Machine-learning estimates for materials that may not exist (not simulated directly)

When the (01$\bar{1}$5) surface plane of Hg$_{2}$BiSb in #166 is calculated with ML-DFT-r2SCAN, the surface energy is 0.28 J/m2. When Ag on O's site in Ba2Zr7O16 in R-3 is calculated with ML-r2SCAN with HSE06 band edges (remark: further charges may be stable), the transition level above valence band (+1/0) is 3.74 eV. We ran ML-r2SCAN+rVV10 with HSE06 band edges on a film of YZn (110) [Pm$\bar{3}$m] on barium tungstate (001) [I4$_{1}$/a] (remark: this method failed a lab check) and found that its electron barrier is 0.93 eV. We ran ML-r2SCAN+rVV10 on monolayer GeS on Td-MoTe2 and found that its unrelaxed work of separation is 0.31 J/m². When In0.625Al0.25Ga0.125P/AlAs0.875P0.125 on Al0.375Ga0.625As(001) is calculated with ML-HSE06 with spin–orbit coupling (remark: this method failed a lab check), the hole barrier from the first layer into the second is 0.03 eV. We ran ML-HSE06 with spin–orbit coupling on the Cd$_{0.9375}$Hg$_{0.0625}$S/Al$_{0.5}$Ga$_{0.5}$As$_{0.125}$Sb$_{0.875}$ interface, coherently strained to (001)-oriented In$_{0.75}$Al$_{0.25}$As (remark: this method failed a lab check) and found that its hole barrier from the first layer into the second is -1.70 eV. We ran ML-r2SCAN+rVV10 on amorphous Al$_{2}$O$_{3}$–La$_{2}$O$_{3}$ (71 mol% Al$_{2}$O$_{3}$, 29 mol% La$_{2}$O$_{3}$) (remark: a learned potential made the glass) and found that its formation energy is -3.41 eV/atom. When K$_{3}$PuF$_{7}$ in #8 is calculated with ML-DFT-HSE06, the predicted band gap is 4.11 eV. When a film of barium fluoride (110) [Fm$\bar{3}$m] on barium bismuthate (010) [C2/m], lattice match 3 is calculated with ML-r2SCAN+rVV10 with HSE06 band edges, the valence offset (film less substrate) is -4.53 eV. When Ta$_{3}$Ni$_{2}$Ge in #227 is calculated with ML-DFT-r2SCAN, the formation energy is -0.28 eV/atom. We ran ML-DFT-r2SCAN on Tb$_{4}$Y$_{6}$In$_{2}$Te$_{16}$S in #2 and found that its mean electron effective mass is 0.67 m_e. When the aluminum antimonide/AlSb$_{0.9375}$As$_{0.0625}$ interface, coherently strained to (001)-oriented MgS$_{0.125}$Te$_{0.875}$ is calculated with ML-HSE06 with spin–orbit coupling (remark: this method failed a lab check), the hole barrier from the first layer into the second is 0.01 eV. When Gd$_{3}$SbO$_{7}$ in #63 is calculated with ML-DFT-HSE06, the predicted band gap is 4.62 eV. When BaIn$_{4}$Se$_{7}$ in #31 is calculated with ML-DFT-r2SCAN, the static dielectric constant is 13.9. When TlIn$_{2}$Br$_{5}$ in #15 is calculated with ML-r2SCAN+rVV10, the predicted band gap is 2.39 eV. When the gallium (010)/cuprous oxide (111) interface is calculated with ML-r2SCAN+rVV10 (remark: this method failed a lab check), the work of separation is 1.73 J/m².